| Crystal | Method | Remark | Formation energy per atom [eV atom⁻¹] |
|---|---|---|---|
| amorphous 38ZrO₂·27ZnO·22HfO₂·13SnO₂ | ML-r2SCAN+rVV10 | a learned potential made the glass | -2.99 |